ML-estimated band gap (Ga1.8Sb0.2Se0.15): 1.10 electron-volts
The ML-estimated band gap associated with CuCs4As2Cl12 is 1.71 electron volts.